Estimated by a model fitted to DFT

When a complex of interstitial N and interstitial Cl (N_{i}–Cl_{i}) in cubic GaAs is calculated with ML-predicted DFT-HSE06, the binding energy E_b (positive if bound) for (Cl_{i}–N_{i})^2- from Cl_{i}^- + N_{i}^- is 0.34 eV. When Ba on Zr's site next to Ge on Zr's site in monoclinic ZrO2 (space group P21/c) is calculated with estimated DFT-HSE06, the binding energy E_b (positive if bound) for Fermi level at the host's own trapped hole's level is 0.84 eV. When Cu on In's site next to Si on In's site in bixbyite In2O3 (space group Ia-3) is calculated with surrogate DFT-HSE06 (remark: shallow levels aren't counted), the E(+/0) - E_VBM is 1.1 eV. We ran ML-estimated DFT-HSE06 on a complex of interstitial Cr and Be on a lattice site (Cr_{i}–Be_{Si}) in diamond cubic Si (remark: shallow levels aren't counted) and found that its E(0/−) - E_VBM is 0.46 eV. When diffusion of interstitial In in rhombohedral LaAlO3 (space group R-3c) (rhombohedral, q = +3) is calculated with estimated DFT-r2SCAN, the migration barrier is 1.22 eV. We ran ML-DFT-HSE06 on a complex of a Ta-on-Ga substitution and a Mg-on-Ga substitution (Ta_{Ga}–Mg_{Ga}) in hexagonal GaN and found that its binding energy E_b (positive if bound) for E_F = E_v + E_g/2 is 1.04 eV. When a complex of an O interstitial and a missing Ga atom (O_{i}–v_{Ga}) in monoclinic Ga2O3 is calculated with ML-predicted DFT-HSE06, the binding energy E_b (positive if bound) for (v_{Ga}–O_{i})^+ from v_{Ga}^+ + O_{i}^0 is 2.24 eV. We ran surrogate DFT-HSE06 on a complex of a Re-on-Si substitution and a B-on-Hf substitution (Re_{Si}–B_{Hf}) in zircon-type HfSiO4 (remark: shallow levels aren't counted) and found that its E(0/−) - E_VBM is 4.67 eV. We ran ML-DFT-r2SCAN on diffusion of interstitial I in rhombohedral Al2O3 (space group R-3c) (corundum, q = +1) and found that its migration barrier is 1.61 eV. We ran estimated DFT-r2SCAN on P migration by the interstitial mechanism in SrTiO3 (space group I4/mcm) (tetragonal, charge +1) and found that its migration barrier is 1.2 eV. We ran ML-predicted DFT-HSE06 on S on C's site next to Te on C's site in C (space group Fd-3m) (remark: shallow levels aren't counted) and found that its E(0/−) - E_VBM is 4.43 eV. We ran estimated DFT-HSE06 on a complex of a Sb-on-Ga substitution and a Sb-on-Ga substitution (Sb_{Ga}–Sb_{Ga}) in cubic GaP and found that its binding energy E_b (positive if bound) for (Sb_{Ga}–Sb_{Ga})^0 from Sb_{Ga}^0 + Sb_{Ga}^0 is 0.31 eV. When N on O's site next to interstitial Be in cubic Sc2O3 (space group Ia-3) is calculated with surrogate DFT-HSE06 (remark: shallow levels aren't counted), the E(6+/4+) - E_VBM is 0.98 eV. When a complex of an I-on-S substitution and a Cd-on-Zn substitution (I_{S}–Cd_{Zn}) in zinc-blende ZnS (space group F-43m) is calculated with estimated DFT-HSE06 (remark: shallow levels aren't counted), the E(+/−) - E_VBM is 3.16 eV. We ran ML-DFT-HSE06 on Sc on In's site next to interstitial N in zinc-blende InP (space group F-43m) (remark: shallow levels aren't counted) and found that its E(0/−) - E_VBM is 0.89 eV. When a complex of interstitial Mn and a P-on-C substitution (Mn_{i}–P_{C}) in 4H-SiC (space group P6_3mc) is calculated with surrogate DFT-HSE06 (remark: shallow levels aren't counted), the E(2+/+) - E_VBM is 1.62 eV. We ran ML-predicted DFT-HSE06 on Nb migration by the interstitial mechanism in SiGe (space group F-43m) (ordered zinc-blende, charge 0) and found that its migration barrier is 2.12 eV. When Zn migration by the interstitial mechanism in AlAs (space group F-43m) (zinc-blende, charge +2) is calculated with ML-DFT-r2SCAN, the migration barrier is 0.49 eV. When a complex of a Sc-on-Hf substitution and a B-on-Hf substitution (Sc_{Hf}–B_{Hf}) in m-HfO2 is calculated with ML-DFT-HSE06, the binding energy E_b (positive if bound) for E_F = E_v + E_g/2 is 0.01 eV. When Ru migration by the interstitial mechanism in AlN (space group P63mc) (wurtzite, charge +3) is calculated with ML-DFT-r2SCAN, the migration barrier is 2.55 eV. We ran ML-estimated DFT-HSE06 on a complex of a Fe-on-Ge substitution and a C-on-Ge substitution (Fe_{Ge}–C_{Ge}) in alpha-quartz GeO2 and found that its binding energy E_b (positive if bound) for (C_{Ge}–Fe_{Ge})^+ from C_{Ge}^0 + Fe_{Ge}^+ is 0.69 eV. When a complex of interstitial Na and interstitial Cu (Na_{i}–Cu_{i}) in α-quartz SiO2 (space group P3_221) is calculated with ML-DFT-HSE06, the binding energy E_b (positive if bound) for neutral pair from neutral constituents is 3.96 eV. We ran ML-estimated DFT-HSE06 on a complex of interstitial Li and a Re-on-Ca substitution (Li_{i}–Re_{Ca}) in cubic CaF2 (space group Fm-3m) and found that its binding energy E_b (positive if bound) for (Re_{Ca}–Li_{i})^2- from Re_{Ca}^2- + Li_{i}^0 is 1.65 eV. We ran ML-estimated DFT-HSE06 on a complex of a Zn-on-W substitution and a S-on-Se substitution (Zn_{W}–S_{Se}) in 2H-WSe2 and found that its binding energy E_b (positive if bound) for (S_{Se}–Zn_{W})^- from S_{Se}^0 + Zn_{W}^- is 0.27 eV. We ran ML-predicted DFT-HSE06 on C on O's site next to a vacancy of Y in cubic Y2O3 (space group Ia-3) and found that its binding energy E_b (positive if bound) for (C_{O}–v_{Y})^+ from C_{O}^4+ + v_{Y}^3- is 5.34 eV. When In on Mo's site next to Na on Mo's site in 2H-MoS2 (space group P63/mmc) is calculated with surrogate DFT-HSE06, the binding energy E_b (positive if bound) for (In_{Mo}–Na_{Mo})^3- from In_{Mo}^2- + Na_{Mo}^- is 0.03 eV. When a complex of a missing N atom and an Y-on-Si substitution (v_{N}–Y_{Si}) in beta-Si3N4 is calculated with ML-DFT-HSE06, the binding energy E_b (positive if bound) for p-type limit, E_F = E_v is 3.19 eV. We ran ML-DFT-r2SCAN on diffusion of interstitial Zr in cubic ZnTe (space group F-43m) (zinc-blende, q = +4) and found that its migration barrier is 1.68 eV. We ran ML-predicted DFT-r2SCAN on diffusion of interstitial Cr in tetragonal ordered In0.5Ga0.5As (space group P-4m2) (ordered zinc-blende, q = +2) and found that its migration barrier is 0.62 eV. When a complex of an O interstitial and a Cl-on-O substitution (O_{i}–Cl_{O}) in hexagonal La2O3 (space group P-3m1) is calculated with estimated DFT-HSE06 (remark: shallow levels aren't counted), the E(3+/+) - E_VBM is 0.84 eV. When v_{Be}-mediated Ta_{Be} diffusion in hexagonal BeO (space group P6_3mc) (wurtzite, q = -2) is calculated with ML-estimated DFT-HSE06, the migration barrier is 2.34 eV. When a complex of interstitial Fe and a missing Mg atom (Fe_{i}–v_{Mg}) in rock-salt MgO is calculated with estimated DFT-HSE06, the binding energy E_b (positive if bound) for (v_{Mg}–Fe_{i})^+ from v_{Mg}^2- + Fe_{i}^3+ is 4.33 eV.